{"formula": "Hf3Te2(001)/Bi2MgO6(101), lattice match 2", "xc": "ML-r²SCAN+rVV10 with HSE06 band edges", "remark": "this method failed a lab check", "n-type SBH [eV]": -0.73}
{"formula": "Al(110)/Te2SO7(010)", "xc": "ML-r²SCAN+rVV10 with HSE06 band edges", "remark": "this method failed a lab check", "n-type SBH [eV]": 1.22}
{"formula": "Al(111)/BaSnO3(100)", "xc": "ML-r²SCAN+rVV10 with HSE06 band edges", "remark": "this method failed a lab check", "n-type SBH [eV]": -0.62}
{"formula": "HoAs(100)/Mg3P2(100)", "xc": "ML-r²SCAN+rVV10 with HSE06 band edges", "remark": "this method failed a lab check; 4f levels left out", "n-type SBH [eV]": 0.93}
{"formula": "Mn2Au(110)/Ca2AsI(0001)", "xc": "ML-r²SCAN+rVV10 with HSE06 band edges", "remark": "this method failed a lab check", "n-type SBH [eV]": 1.11}
{"formula": "Ti3Al(10-10)/Cu3TaS4(100)", "xc": "ML-r²SCAN+rVV10 with HSE06 band edges", "remark": "this method failed a lab check", "n-type SBH [eV]": 1.13}
{"formula": "Al(110)/MgCN2(01-12)", "xc": "ML-r²SCAN+rVV10 with HSE06 band edges", "remark": "this method failed a lab check", "n-type SBH [eV]": 1.77}
{"formula": "La10Si8O3(10-10)/hexagonal MoTe2(0001)", "xc": "ML-r²SCAN+rVV10 with HSE06 band edges", "remark": "this method failed a lab check", "n-type SBH [eV]": 0.28}
{"formula": "Pt(100)/Ba2NF(0001)", "xc": "ML-r²SCAN+rVV10 with HSE06 band edges", "remark": "this method failed a lab check", "n-type SBH [eV]": 1.76}
{"formula": "HfTe3(001)/AgScO2(01-12)", "xc": "ML-r²SCAN+rVV10 with HSE06 band edges", "remark": "this method failed a lab check", "n-type SBH [eV]": 2.52}
{"formula": "Pm-3m HoHg(100) on P4mm PbTiO3(210)", "xc": "ML-r²SCAN+rVV10 with HSE06 band edges", "remark": "this method failed a lab check; 4f levels left out", "n-type SBH [eV]": 0.23}
{"formula": "CuAl(10-1)/CdZnTe2(100) [zincblende (110)], lattice match 3", "xc": "ML-r²SCAN+rVV10 with HSE06 band edges", "remark": "this method failed a lab check", "n-type SBH [eV]": 0.68}
{"formula": "ZrTe(10-10)/SrTiO3(100)", "xc": "ML-r²SCAN+rVV10 with HSE06 band edges", "remark": "this method failed a lab check", "n-type SBH [eV]": 1.27}
{"formula": "Na(110)/YOF(0001)", "xc": "ML-r²SCAN+rVV10 with HSE06 band edges", "remark": "this method failed a lab check", "n-type SBH [eV]": 1.15}
{"formula": "I41/amd YSi2(001) on I4/mmm SnF4(001)", "xc": "ML-r²SCAN+rVV10 with HSE06 band edges", "remark": "this method failed a lab check", "n-type SBH [eV]": 0.02}
{"formula": "Fm-3m ErAs(100) on I4/mmm Ba3In2O6(001), fit 2", "xc": "ML-r²SCAN+rVV10 with HSE06 band edges", "remark": "this method failed a lab check; 4f levels left out", "n-type SBH [eV]": -0.31}